Predictions of a model fitted to DFT for known or invented materials:

crystal & symmetry & functional & estimated VBM–CBM gap [eV] \\
\hline
Ti$_{2}$Fe$_{3}$P & P6$_{3}$/mmc & ML-DFT (r2SCAN) & 0.00 \\